{"formula": "AgLiTe", "sg": "F-43m", "xc": "ML-HSE06", "predicted electronic band gap [eV]": 1.5}
{"formula": "BBaLiO3", "sg": "P213", "xc": "ML-HSE06", "predicted electronic band gap [eV]": 6.1}
{"formula": "Cs5Ge2O6Te", "sg": "P-1", "xc": "ML-GW (G0W0@HSE06)", "predicted electronic band gap [eV]": 3.7}
{"formula": "BeIrSbSe2", "sg": "Pca21", "xc": "ML-HSE06", "predicted electronic band gap [eV]": 2.0}
{"formula": "Ce16Ga15InO48", "sg": "R-3", "xc": "ML-HSE06", "predicted electronic band gap [eV]": 2.9}
{"formula": "Bi6Ge3S12Se4Sr2", "sg": "Cmc21", "xc": "ML-HSE06", "predicted electronic band gap [eV]": 1.5}
{"formula": "Ba3Fe2Hf6MgO18", "sg": "P-1", "xc": "ML-HSE06", "predicted electronic band gap [eV]": 3.3}
{"formula": "K6Ba9Y4Bi6Ru5O45", "sg": "P-43m", "xc": "ML-HSE06", "predicted electronic band gap [eV]": 0.8}
{"formula": "Cd3Mg8Se16SrZn4", "sg": "Pm", "xc": "ML-HSE06", "predicted electronic band gap [eV]": 2.7}
{"formula": "MgBiO2I", "sg": "Cmcm", "xc": "ML-GW (G0W0@r2SCAN)", "predicted electronic band gap [eV]": 4.3}
{"formula": "BaCa3CsLa3Te8", "sg": "P4mm", "xc": "ML-HSE06", "predicted electronic band gap [eV]": 0.0}
{"formula": "MoO48Pt20Sc11", "sg": "F222", "xc": "ML-HSE06", "predicted electronic band gap [eV]": 1.3}